CrNdO6 [C2]
functional: ML-r2SCAN+rVV10
spacing between the uppermost valence band and the next one of like spin: 0.16 eV